{"formula": "ZrHfLaOx glass (Zr:Hf:La = 64:23:13)", "xc": "ML-r²SCAN+rVV10", "remark": "a learned potential made the glass", "mass density [g/cm³]": 6.5}
{"formula": "HfZnSiOx glass (Hf:Zn:Si = 78:12:10)", "xc": "ML-r²SCAN+rVV10", "remark": "a learned potential made the glass", "mass density [g/cm³]": 8.5}
{"formula": "InZnGeOx glass (In:Zn:Ge = 75:18:7)", "xc": "ML-r²SCAN+rVV10", "remark": "a learned potential made the glass", "mass density [g/cm³]": 6.6}
{"formula": "In–Zr–Sb–Te glass (43 at.% In, 11 at.% Zr, 20 at.% Sb and 26 at.% Te)", "xc": "ML-r²SCAN+rVV10", "remark": "a learned potential made the glass", "mass density [g/cm³]": 6.3}
{"formula": "Si-La-O-N glass (cation ratio Si:La = 89:11, N/(N+O) = 0.63)", "xc": "ML-r²SCAN+rVV10", "remark": "a learned potential made the glass", "mass density [g/cm³]": 3.4}
{"formula": "Si-Ti-O-N glass (cation ratio Si:Ti = 73:27, N/(N+O) = 0.23)", "xc": "ML-r²SCAN+rVV10", "remark": "a learned potential made the glass", "mass density [g/cm³]": 2.8}
{"formula": "Ga–Se glass (23 at.% Ga and 77 at.% Se)", "xc": "ML-r²SCAN+rVV10", "remark": "a learned potential made the glass", "mass density [g/cm³]": 4.5}
{"formula": "amorphous Si82Sr18 oxynitride with 50% N", "xc": "ML-r²SCAN+rVV10", "remark": "a learned potential made the glass", "mass density [g/cm³]": 3.1}
{"formula": "BSnOx glass (B:Sn = 84:16)", "xc": "ML-r²SCAN+rVV10", "remark": "a learned potential made the glass", "mass density [g/cm³]": 2.7}
{"formula": "glassy Al–Ge–B (67 at.% Al, 9 at.% Ge and 24 at.% B)", "xc": "ML-r2SCAN meta-GGA", "remark": "a learned potential made the glass", "mass density [g/cm³]": 3.6}
{"formula": "AlSiTiOx glass (Al:Si:Ti = 54:38:8)", "xc": "ML-r²SCAN+rVV10", "remark": "a learned potential made the glass", "mass density [g/cm³]": 2.8}
{"formula": "HfBaBOx glass (Hf:Ba:B = 73:14:13)", "xc": "ML-r²SCAN+rVV10", "remark": "a learned potential made the glass", "mass density [g/cm³]": 8.0}